Predictions of a model fitted to DFT for known or invented materials (not calculations).

Crystal	Symmetry	Case	Theory	Migration barrier [eV]
SrSe (strontium selenide)	Pnma, orthorhombic	Se vacancy hopping, ion charge: -2, path: the easiest	ML-r2SCAN+rVV10 on a learned potential's paths	1.39
Sr3SbAs	Pm-3m, cubic	interstitial As (As(i)) diffusion, path: the easiest	ML-r2SCAN+rVV10 on a learned potential's paths	0.63
Zn3Ru intermetallic	P-4m2, tetragonal	Zn vacancy hopping, path: the easiest	ML-HSE06 on a learned potential's paths	0.52
Ba5Si8O21	C2/c, monoclinic	Ba vacancy hopping, ion charge: 2, path: the easiest	ML-r2SCAN on a learned potential's paths	1.40
Sr4Cu3O10 (strontium copper oxide)	Cmce, orthorhombic	Sr vacancy hopping, ion charge: 2, path: the easiest	ML-r2SCAN+U on a learned potential's paths	1.66
Sc7TaN8 (scandium tantalum nitride)	Fm-3m, cubic	N vacancy hopping, path: the easiest	ML-r2SCAN on a learned potential's paths	4.01
Ga21Si2As21	P1, triclinic	Si vacancy hopping, ion charge: 3, path: the easiest	ML-r2SCAN on a learned potential's paths	2.29
YNb6Sn6 intermetallic	P6/mmm, hexagonal	Nb vacancy hopping, path: the easiest	ML-r2SCAN on a learned potential's paths	1.92
RhRu2O6 (rhodium ruthenium oxide)	P42/mnm, tetragonal	O vacancy hopping, path: the easiest	ML-r2SCAN on a learned potential's paths	1.98
MgHf2N3 (magnesium hafnium nitride)	Pnma, orthorhombic	N vacancy hopping, path: the easiest	ML-r2SCAN on a learned potential's paths	3.08
Y6IrSb12	R-3	Y migration by the vacancy mechanism, charge: 3, path: the easiest	ML-r2SCAN on a learned potential's paths	1.83
Am6Se (americium selenide)	P-31c, trigonal	interstitial Se (Se(i)) diffusion, path: the easiest	ML-r2SCAN on a learned potential's paths	0.87